Predictions of a model fitted to DFT for possibly hypothetical materials (not simulated directly).

When chlorine at the oxygen position (Cl<sub>O</sub>) in monoclinic KLi<sub>3</sub>Sn<sub>2</sub>I<sub>12</sub>O<sub>36</sub> [C2/c] is calculated with ML-DD-RSH-CAM (remark: further charges may be stable), the transition level ε(0/-) measured from the VBM is 4.0 eV.

When fluorine at the oxygen position (F<sub>O</sub>) in monoclinic SrGeSnO<sub>5</sub> [C2/c] is calculated with ML-DD-RSH-CAM (remark: further charges may be stable), the transition level ε(0/-) measured from the VBM is 5.9 eV.

We ran ML-HSE06 on the Ca(Sc) defect in CaScAgTe3 (calcium scandium silver telluride) [P2_1/m] (remark: further charges may be stable) and found that its transition level ε(0/-) measured from the VBM is 0.0 eV.

We ran ML-HSE06 on O vacancy in YBO3 [P21/m] (remark: further charges may be stable) and found that its transition level ε(0/-) measured from the VBM is 5.9 eV.

We ran ML-HSE06 on a missing magnesium atom (V<sub>Mg</sub>) in rhombohedral CaMg<sub>2</sub>Ga<sub>2</sub>P<sub>4</sub> [R-3m] (remark: further charges may be stable) and found that its transition level ε(0/-) measured from the VBM is 0.1 eV.

We ran ML-r2SCAN with HSE06 band edges on H vacancy in ScGeH3CO3 [R-3] (remark: further charges may be stable) and found that its transition level ε(0/-) measured from the VBM is 3.4 eV.

We ran ML-HSE06 on a missing tin atom (V<sub>Sn</sub>) in monoclinic Sr<sub>4</sub>Sn<sub>3</sub>Se<sub>3</sub>S<sub>4</sub> [P2<sub>1</sub>/c] (remark: further charges may be stable) and found that its transition level ε(0/-) measured from the VBM is 0.2 eV.

When lithium at the beryllium position (Li<sub>Be</sub>) in monoclinic Be<sub>2</sub>Si<sub>2</sub>AsP<sub>3</sub> [C2] is calculated with ML-HSE06 (remark: further charges may be stable), the transition level ε(0/-) measured from the VBM is 0.1 eV.

We ran ML-r2SCAN+rVV10 with HSE06 band edges on carbon at the arsenic position (C<sub>As</sub>) in orthorhombic SiAs<sub>2</sub> [Pbam] (remark: further charges may be stable) and found that its transition level ε(0/-) measured from the VBM is 0.4 eV.

We ran ML-HSE06 on S on O's site in CuPOSe [Cc] (remark: further charges may be stable) and found that its transition level ε(0/-) measured from the VBM is 1.8 eV.

We ran ML-HSE06 on nickel at the yttrium position (Ni<sub>Y</sub>) in monoclinic YScSe<sub>3</sub> [C2/m] (remark: further charges may be stable) and found that its transition level ε(0/-) measured from the VBM is 0.0 eV.

We ran ML-r2SCAN with HSE06 band edges on nitrogen at the oxygen position (N<sub>O</sub>) in monoclinic Pb<sub>2</sub>SeS<sub>3</sub>O<sub>12</sub> [C2/c] (remark: further charges may be stable) and found that its transition level ε(0/-) measured from the VBM is 1.7 eV.

We ran ML-r2SCAN+rVV10 with HSE06 band edges on a missing thallium atom (V<sub>Tl</sub>) in orthorhombic AlTl<sub>4</sub>B<sub>3</sub>Te<sub>8</sub> [Pbcn] (remark: further charges may be stable) and found that its transition level ε(0/-) measured from the VBM is 0.0 eV.

When nitrogen at the sulfur position (N<sub>S</sub>) in orthorhombic TlGeS<sub>2</sub> [Pnma] is calculated with ML-r2SCAN+rVV10 with HSE06 band edges (remark: further charges may be stable), the transition level ε(0/-) measured from the VBM is 0.5 eV.

When Ga vacancy in GaCo2Rh3O9 [R-3] is calculated with ML-HSE06 (remark: further charges may be stable), the transition level ε(0/-) measured from the VBM is 0.9 eV.

When niobium at the hafnium position (Nb<sub>Hf</sub>) in monoclinic HfGe<sub>2</sub>O<sub>6</sub> [C2/c] is calculated with ML-r2SCAN with HSE06 band edges (remark: further charges may be stable), the transition level ε(0/-) measured from the VBM is 5.0 eV.

When lithium at the cadmium position (Li<sub>Cd</sub>) in hexagonal CsCdBr<sub>3</sub> [P6<sub>3</sub>/mmc] is calculated with ML-r2SCAN+rVV10 with HSE06 band edges (remark: further charges may be stable), the transition level ε(0/-) measured from the VBM is 1.1 eV.

We ran ML-r2SCAN with HSE06 band edges on niobium at the tungsten position (Nb<sub>W</sub>) in monoclinic Rb<sub>2</sub>WS<sub>4</sub> [C2/m] (remark: further charges may be stable) and found that its transition level ε(0/-) measured from the VBM is 1.0 eV.

When Mn vacancy in KMn4GaSe2 [P4/mmm] is calculated with ML-r2SCAN with HSE06 band edges (remark: further charges may be stable), the transition level ε(0/-) measured from the VBM is 0.6 eV.

When nitrogen at the selenium position (N<sub>Se</sub>) in cubic Zn<sub>8</sub>TeSe<sub>7</sub> [F-43m] is calculated with ML-HSE06 (remark: further charges may be stable), the transition level ε(0/-) measured from the VBM is 0.1 eV.

When a mercury antisite on the tellurium site (Hg<sub>Te</sub>) in triclinic Ca<sub>2</sub>Zn<sub>3</sub>Hg<sub>3</sub>Te<sub>8</sub> [P-1] is calculated with ML-r2SCAN+rVV10 with HSE06 band edges (remark: further charges may be stable), the transition level ε(0/-) measured from the VBM is 1.2 eV.

We ran ML-r2SCAN with HSE06 band edges on the Tm(Hf) defect in BaHfSi3O9 [P-6c2] (remark: further charges may be stable; 4f levels left out) and found that its transition level ε(0/-) measured from the VBM is 1.5 eV.

We ran ML-r2SCAN with HSE06 band edges on a vanadium antisite on the praseodymium site in tetragonal PrVO<sub>4</sub> [I4<sub>1</sub>/amd] (remark: further charges may be stable; 4f levels left out) and found that its transition level ε(0/-) measured from the VBM is 3.6 eV.

When O on As's site in MgSnAsP [I212121] is calculated with ML-HSE06 (remark: further charges may be stable), the transition level ε(0/-) measured from the VBM is 0.9 eV.